Estimates for ideal, clean interfaces

tetragonal ThOSe(001) on top of SiC(110) (F-43m) by surrogate r2SCAN+rVV10 -> W_sep 0.45 J/m²
F-43m CuI(100) on Pm-3m ScF3(110) by surrogate r2SCAN+rVV10 -> W_sep 0.42 J/m²
cubic V3Ge(111) on top of hexagonal BaAg5(0001) by surrogate r2SCAN+rVV10 -> W_sep 2.46 J/m²
L10 NbIr(101) on top of orthorhombic Te2SO7(010) by surrogate r2SCAN+rVV10 (remark: this method failed a lab check: work of separation) -> W_sep 0.91 J/m²
trigonal NiTe2(0001) on top of orthorhombic OsP2(001) by surrogate r2SCAN+rVV10 (remark: this method failed a lab check: work of separation) -> W_sep 1.35 J/m²
tetragonal AlInP2(001) [zincblende (100)] on top of tetragonal PrSF(001) by surrogate r2SCAN+rVV10 -> W_sep 0.93 J/m²
cubic SrTiO3(110) on top of orthorhombic GeSe(100) by surrogate r2SCAN+rVV10 -> W_sep 0.4 J/m²
F-43m LiZnN(110) on F-43m LiAlGe(110) by surrogate r2SCAN+rVV10 -> W_sep 1.26 J/m²
orthorhombic KCuO2(110) on top of tetragonal MgSiAs2(100) by surrogate r2SCAN+rVV10 -> W_sep 1.23 J/m²
trigonal SrMg2Sb2(0001) on top of hexagonal BeO(0001)B by surrogate r2SCAN+rVV10 -> W_sep 1.11 J/m²
Im-3m Li(110) on I4/mmm WSi2(101) by surrogate r2SCAN+rVV10 -> W_sep 2.28 J/m²
rhombohedral Ni3Se2(01-12) on top of rhombohedral B(01-12) by surrogate r2SCAN+rVV10 (remark: this method failed a lab check: work of separation) -> W_sep 2.13 J/m²
rhombohedral PtTe(0001) on top of tetragonal MnIr(101) by surrogate r2SCAN+rVV10 -> W_sep 1.71 J/m²
cubic HfN(100) on top of bcc K(110) by surrogate r2SCAN+rVV10 -> W_sep 0.41 J/m²
Ta(110) on V-terminated SrVO3(001) by surrogate r2SCAN+rVV10 (remark: this method has passed no lab check, and failed one on pairs that react) -> W_sep 3.65 J/m²
hexagonal Pt2Ge(10-11) on top of orthorhombic SrSn(010) by surrogate r2SCAN+rVV10 -> W_sep 2.07 J/m²
orthorhombic ZrSi(001) on top of trigonal BaSb2O6(10-11) by surrogate r2SCAN+rVV10 (remark: this method failed a lab check: work of separation) -> W_sep 2.46 J/m²
rhombohedral RbTmO2(10-14) on top of rhombohedral BaGeF6(10-10) by surrogate r2SCAN+rVV10 -> W_sep 0.63 J/m²
hcp Os(10-10) on top of D03 LaMg3(100) by surrogate r2SCAN+rVV10 -> W_sep 3.45 J/m²
cubic CoGa(110) on top of hexagonal Cr2AlC(0001) by surrogate r2SCAN+rVV10 -> W_sep 4.61 J/m²
hexagonal Tm(10-11) on top of hexagonal Mg(0001) by surrogate r2SCAN+rVV10 -> W_sep 1.79 J/m²
I4/m Nb5Te4(110) on Cmcm CaAg(010) by surrogate r2SCAN+rVV10 -> W_sep 0.93 J/m²
C2/m BaBiO3(10-1) on F-43m TiPtGe(110) by surrogate r2SCAN+rVV10 -> W_sep 3.52 J/m²
C40 NbGe2(0001) on top of L12 NbIr3(111) by surrogate r2SCAN+rVV10 -> W_sep 4.56 J/m²
Pnma TiB(001) on F-43m NbFeSb(110) by surrogate r2SCAN+rVV10 (remark: this method failed a lab check: work of separation) -> W_sep 3.51 J/m²
D03 Fe3Al(110) on top of cubic RbF(100) by surrogate r2SCAN+rVV10 (remark: this method failed a lab check: work of separation) -> W_sep 0.53 J/m²
trigonal IrGe4(10-10) on top of orthorhombic Bi2O2S(110) by surrogate r2SCAN+rVV10 (remark: this method failed a lab check: work of separation) -> W_sep 0.84 J/m²
hexagonal TiSe(10-10) on top of tetragonal NiF2(100) by surrogate r2SCAN+rVV10 (remark: this method failed a lab check: work of separation) -> W_sep 0.44 J/m²
Pm-3m TmIn3(110) on P63/mmc Re(0001) by surrogate r2SCAN+rVV10 -> W_sep 2.94 J/m²
antifluorite Mg2Si(110) on top of cubic Li3Sb(100) by surrogate r2SCAN+rVV10 -> W_sep 0.96 J/m²
tetragonal TiAl(001) on top of tetragonal Ga2Te5(100) by surrogate r2SCAN+rVV10 (remark: this method failed a lab check: work of separation) -> W_sep 2.75 J/m²
antiperovskite Ti3AlN(111) on top of ε-GaSe(0001) by surrogate r2SCAN+rVV10 (remark: this method failed a lab check: work of separation) -> W_sep 1.11 J/m²